Rough figures, taken from calculations and perturbed at random

Calculations on a single H interstitial adjacent to Cd on the Ga sublattice in zinc-blende GaP with approximate HSE06 yield a pair binding energy at total charge 0 of 1.31 eV.
Calculations on S substituting for N adjacent to the S_N substitutional defect in wurtzite AlN with approximate HSE06 yield a binding energy with the Fermi level at the conduction band's bottom of 0.25 eV.
With approximate HSE06, we obtain for C in place of one Si atom next to a H_i interstitial in α-quartz SiO2 a depth of the +1/-1 level below the CBM of 2.93 eV.
Calculations on Mg migration by the interstitial mechanism in WS2 (P63/mmc) (bulk 2H, charge +2) with approximate HSE06 yield a migration barrier (within the (0 0 1) plane) of 1.03 eV.
With approximate HSE06, we obtain for a complex of F in place of one O atom and Y on the Al site in α-Al2O3 a E(+1/-1) − E_VBM of 6.98 eV.
With approximate HSE06, we obtain for Pd on interstitial sites, q = +1 in SiC (F-43m) (3C, unpaired electrons: 1) an energy barrier for diffusion (excluding formation) (in all three dimensions) of 1.28 eV.
Calculations on an extra H atom between lattice sites next to C substituting for O in Hf0.5Zr0.5O2 in hafnia's polar orthorhombic form, with Hf and Zr in alternate (001) planes with approximate HSE06 yield a thermodynamic +3/+1 level above the valence band of 2.89 eV.
With approximate hybrid DFT (HSE06), we obtain for vanadium migration by the interstitial mechanism in InGaZnO4 (P2/m) (ordered crystalline, charge +4, unpaired electrons: 1) (remark: In r2SCAN a form with the displaced host atom further from the guest, or the host further rearranged, lies up to 0.4 eV below the lowest compact form) a migration barrier (along [0 1 0]) of 0.85 eV.